These calculated values have been blurred a little, so none is exact

According to approximate HSE06, Cd on Ga's site next to Fe on Ga's site in wurtzite GaN [P63mc] has a pairing energy (positive if bound) for E$_{F}$ = E$_{v}$ + E$_{g}$/2 of 0.29 eV. At the approximate HSE06 level, interstitial fluorine neighboring an aluminum atom occupying a zirconium lattice site (F$_{\mathrm{i}}$–Al$_{\mathrm{Zr}}$) in baddeleyite (zirconia) (remark: Al_Zr–F_i can rearrange into a lower defect; F_i can rearrange into a lower defect) shows a pairing energy (positive if bound) for Al$_{\mathrm{Zr}}$′ + F$_{\mathrm{i}}$′ → (Al$_{\mathrm{Zr}}$–F$_{\mathrm{i}}$)′′ of 0.05 eV. At the approximate HSE06 level, interstitial oxygen neighboring interstitial oxygen (O$_{\mathrm{i}}$–O$_{\mathrm{i}}$) in hafnium oxide [Pca2$_{1}$] shows a pairing energy (positive if bound) for O$_{\mathrm{i}}$′′ + O$_{\mathrm{i}}^{×}$ → (O$_{\mathrm{i}}$–O$_{\mathrm{i}}$)′′ of 0.26 eV. According to approximate HSE06, an aluminum-site vacancy neighboring a gallium atom occupying an aluminum lattice site (V$_{\mathrm{Al}}$–Ga$_{\mathrm{Al}}$) in alpha-alumina (remark: Ga_Al–v_Al can rearrange into a lower defect; v_Al can rearrange into a lower defect) has a pairing energy (positive if bound) for Ga$_{\mathrm{Al}}^{×}$ + V$_{\mathrm{Al}}$′ → (Ga$_{\mathrm{Al}}$–V$_{\mathrm{Al}}$)′ of 0.24 eV. According to approximate HSE06, S on C's site next to Si on C's site in 4H-SiC [P63mc] has a pairing energy (positive if bound) for S$_{\mathrm{C}}^{•}$ + Si$_{\mathrm{C}}^{×}$ → (S$_{\mathrm{C}}$–Si$_{\mathrm{C}}$)$^{•}$ of -0.32 eV. According to approximate HSE06, selenium at a substitutional site neighboring sulfur at a substitutional site (Se$_{\mathrm{Si}}$–S$_{\mathrm{Si}}$) in silicon-I has a pairing energy (positive if bound) for S$_{\mathrm{Si}}^{•}$ + Se$_{\mathrm{Si}}^{×}$ → (S$_{\mathrm{Si}}$–Se$_{\mathrm{Si}}$)$^{•}$ of 2.15 eV. At the approximate HSE06 level, a silicon antisite on the nitrogen site neighboring an aluminum atom occupying a silicon lattice site (Si$_{\mathrm{N}}$–Al$_{\mathrm{Si}}$) in β-silicon nitride shows a pairing energy (positive if bound) for Al$_{\mathrm{Si}}^{×}$ + Si$_{\mathrm{N}}^{••}$ → (Al$_{\mathrm{Si}}$–Si$_{\mathrm{N}}$)$^{••}$ of 2.78 eV. According to approximate HSE06, interstitial hydrogen neighboring a hafnium atom occupying an indium lattice site (H$_{\mathrm{i}}$–Hf$_{\mathrm{In}}$) in c-indium oxide has a pairing energy (positive if bound) for neutral pair from neutral constituents of -0.18 eV.